Machine-learning estimates, not calculations

At the ML-r²SCAN+rVV10 level, tetragonal BaWO4 (001) on top of trigonal SrMg2Sb2 (0001) shows a W_sep of 0.67 J/m2.
According to ML-r²SCAN+rVV10, the NiAl (110)–spinel-type ZnGa2O4 (001) interface (remark: this method failed a lab check: a work of adhesion's change between two substrates) has a W_sep of 1.23 J/m2.
According to ML-r²SCAN+rVV10, Pnma HfSi(001) on I41/amd TiO2(101) (remark: this method failed a lab check: work of separation) has a W_sep of 1.32 J/m2.
According to ML-r²SCAN+rVV10, orthorhombic MoP2 (111) on top of hexagonal Nd (0001) has a W_sep of 2.92 J/m2.
At the ML-r²SCAN+rVV10 level, P63/mmc Zr(10-10) on Fm-3m Pd(111) shows a W_sep of 5.04 J/m2.
According to ML-r²SCAN+rVV10, tetragonal MnF2 (100) on top of tetragonal BaTiO3 (100) has a W_sep of 0.79 J/m2.
According to ML-r²SCAN+rVV10, orthorhombic Zr2Se (110) on top of cubic LaPd3 (110) has a W_sep of 3.13 J/m2.
At the ML-r²SCAN+rVV10 level, P63/mmc Hf(10-11) on I4/mmm In(001) shows a W_sep of 2.72 J/m2.
According to ML-r²SCAN+rVV10, Fd-3m LaRh2(100) on P-6m2 MoP(0001) has a W_sep of 3.95 J/m2.
According to ML-r²SCAN+rVV10, P-31m Ta2N(10-10) on C2/c Ta2O5(100) (remark: this method failed a lab check: work of separation) has a W_sep of 2.6 J/m2.
According to ML-r²SCAN+rVV10, hexagonal TaB2 (10-12) on top of hexagonal LaGa2 (10-12) has a W_sep of 2.79 J/m2.
According to ML-r²SCAN+rVV10, Cmcm Zr3AlN(001) on P4/nmm AgLaOS(001) (remark: this method failed a lab check: work of separation) has a W_sep of 2.41 J/m2.
At the ML-r²SCAN+rVV10 level, tetragonal Sn (110) on top of hexagonal Be (10-11) shows a W_sep of 1.64 J/m2.
According to ML-r²SCAN+rVV10, rhombohedral KSmS2 (10-14) on top of cubic AlAs (110) has a W_sep of 0.67 J/m2.
At the ML-r²SCAN+rVV10 level, body-centered cubic Mo (110) on top of cubic PbS (100) (remark: this method failed a lab check: work of separation) shows a W_sep of 2.63 J/m2.
At the ML-r²SCAN+rVV10 level, hexagonal CuS (0001) on top of cubic RbCl (110) (remark: this method failed a lab check: work of separation) shows a W_sep of 0.43 J/m2.